ML-r2SCAN predicts that the interface between Pd3Y and a-Al2O3, with 4.5 interfacial O atoms per nm² (remark: a learned potential made the glass; this method failed a lab check) has an effective work function of 5.00 eV.
ML-r2SCAN gives FeSi3 on amorphous ZrO2 with 2 O/nm² between them (remark: a learned potential made the glass; this method failed a lab check) an effective work function of 3.96 eV.